# Neural-network predictions for known or invented materials (not first-principles results)

Compound; Space group; Method; net spin moment [μB/atom]
cubic Be15SnTe16; I-43m; ML-r2SCAN+rVV10; 0.000